## BiSr<sub>2</sub>O<sub>4</sub> (space group I4/mmm)
ML-r2SCAN results
wavelength of the dip in R(λ): 654 nm

## spinel zinc cobaltite
ML-r2SCAN results
Θ<sub>D</sub> from the first moment of the phonon DOS: 849 K